| crystal | symmetry | case | functional | remark | result |
|---|---|---|---|---|---|
| Ru2InO3(PO4) | Cm | Ru and In on each other's sites, charge: 0 | ML-DFT-r2SCAN | - | energy required to interchange two atoms on nearby lattice sites 1.23 eV |
| Cu with Re in solid solution (900 K) | - | - | ML-DFT-r2SCAN | - | grain boundary segregation free energy -0.26 eV |
| CaLa on amorphous SiO2 | - | - | ML-DFT-r2SCAN | a learned potential made the glass | work of separation W_sep without relaxation 3.14 J m-2 |
| ML arsenene on a Sc(0001) electrode | - | - | ML-r2SCAN+rVV10 with HSE06 band edges | this method failed a lab check | Schottky barrier to the conduction band 1.18 eV |
| Cu(001) bonded to Ti-terminated CaTiO3(010) | - | - | ML-r2SCAN+rVV10 with HSE06 band edges | - | Schottky barrier to the conduction band 0.37 eV |
| junction between YAlxSc1−xO3 (x = 0.5) and LaScO3, strained to Ba0.5Pb0.5TiO3 (001) | - | - | an ML model of a dielectric-dependent hybrid + spin-orbit coupling | this method failed a lab check | conduction band offset (LaScO3 relative to YAl0.5Sc0.5O3) -0.37 eV |
| CdCoO12P3Ti | #161 | - | ML-DFT-r2SCAN | - | K0 144 GPa |
| MnAl10Ga5Pd12Ru2 | Cm | - | ML-DFT-r2SCAN | - | elastic shear modulus 57 GPa |
| junction between PbZrxTi1−xO3 (x = 0.5) and YxBi1−xScO3 (x = 0.5), strained to K0.5Ag0.5NbO3 (001) | - | - | an ML model of a dielectric-dependent hybrid + spin-orbit coupling | this method failed a lab check | conduction band offset (Y0.5Bi0.5ScO3 relative to PbZr0.5Ti0.5O3) 1.07 eV |
| AgSn2Te3 | #123 | (001) surface | ML-r2SCAN+rVV10 | - | work function φ 4.65 eV |
| Lu2O7Zr2 | #12 | - | ML-PBE0 | - | static dielectric constant 10.3 |
| AgF8Hg2Mo | #10 | - | ML-DFT-HSE06 | - | estimated VBM–CBM gap 1.08 eV |
| melt-quenched amorphous Te58Al42 | - | - | ML-DFT-r2SCAN | a learned potential made the glass | ε(0) 12.2 |
| melt-quenched amorphous Te43Se37Ge20 | - | - | ML-r2SCAN+rVV10 | a learned potential made the glass | energy of formation ΔEf -0.04 eV per atom |
| junction between CaSnO3 and Sr0.5Pb0.5Hf0.5Ge0.5O3, strained to Sr0.5Ca0.5TiO3 (001) | - | - | an ML model of a dielectric-dependent hybrid + spin-orbit coupling | this method failed a lab check | conduction band offset (Sr0.5Pb0.5Hf0.5Ge0.5O3 relative to CaSnO3) 0.52 eV |
| Lu2Se3TeZn | #1 | - | ML-r2SCAN+rVV10 | - | effective mass of a hole (m*h) 0.49 m_0 |
| C2CoO10W2 | #14 | (010) surface, from the bulk band edges | ML-r2SCAN+U | - | E_vac − E_VBM 7.30 eV |
| Al2GeRh4Sn | #123 | - | ML-DFT-r2SCAN | - | estimated VBM–CBM gap 0.00 eV |
| O14SbSi2Sr3V3 | #150 | Ge at the Sb position | ML-DD-RSH-CAM | further charges may be stable | (0/-1) defect level above the top of the valence band 2.38 eV |
| monolayer Sb2Te3 on Ag(111) | - | - | ML-r2SCAN+rVV10 with HSE06 band edges | this method failed a lab check | Schottky barrier to the conduction band -0.32 eV |
| BaZn2In2 | Pnma | - | ML-DFT-r2SCAN | - | elastic shear modulus 26.2 GPa |
| Cd3K6O21P2V4 | #1 | - | ML-DFT-r2SCAN | - | estimated VBM–CBM gap 3.61 eV |
| Zr4TaN4 | I4/m | - | ML-r2SCAN+rVV10 | - | elastic shear modulus 144 GPa |
| Zn2GeSiP4 | I-4 | Pt on Zn's site | ML-DD-RSH-CAM | further charges may be stable | (0/-1) defect level above the top of the valence band 1.24 eV |